Surrogate-model predictions

rhombohedral LaAlO3, C on the La site paired with a Ca atom occupying a La site by estimated HSE06 => binding energy for all-neutral constituents 3.96 eV
bulk hexagonal BN, P occupying one N site as a nearest neighbour of the P-on-N substitution by ML-HSE06 (remark: shallow levels aren't counted) => position of the +1/0 level above the VBM 1.34 eV
zinc-blende SiGe, Al_Si-Zn_Si pair, an ordered alloy by ML-estimated HSE06 (remark: shallow levels aren't counted) => position of the -1/-2 level above the VBM 0.34 eV
silicon, 1NN complex of the Na interstitial with an extra Cr atom between lattice sites by estimated HSE06 (remark: shallow levels aren't counted) => +2/+1 level, VBM-referenced 0.66 eV
α-Al2O3, Cl_i-Cu_i complex by surrogate HSE06 => neutral-state association energy 4.22 eV
diamond, first-neighbour pair formed by Sr substituting for C and S occupying one C site by ML-HSE06 => binding energy (positive if they attract) (S_C(+2) + Sr_C(-1) → S_C–Sr_C(+1)) 4.55 eV
wurtzite ZnO, nearest-neighbour configuration of P at a site normally held by Zn and a single Ta atom replacing Zn by ML-HSE06 => E_B (neutral) -0.11 eV
zinc-blende ZnS, Zr_Zn-Ni_i complex by ML-estimated HSE06 (remark: shallow levels aren't counted) => transition level for +1/0 relative to the VBM 2.2 eV
monoclinic ZrO2, single Te atom replacing O and a single Ti atom replacing Zr on neighbouring sites by ML-estimated HSE06 => binding energy in the neutral charge state 0.98 eV
2H-WSe2, O_Se substitutional defect in the first coordination shell of a single O interstitial by estimated HSE06 => binding energy, neutral complex from neutral partners 0.52 eV
4H-SiC in P63mc, interstitial N beside Sc in place of one Si atom by surrogate HSE06 => fixed-charge binding energy for Sc_Si(-1) + N_i(-1) → Sc_Si–N_i(-2) 0.16 eV
2H-MoS2 in P63/mmc, In on the Mo sublattice paired with Fe on the Mo sublattice at nearest-neighbour distance by surrogate HSE06 => binding energy evaluated at the conduction band's bottom -0.08 eV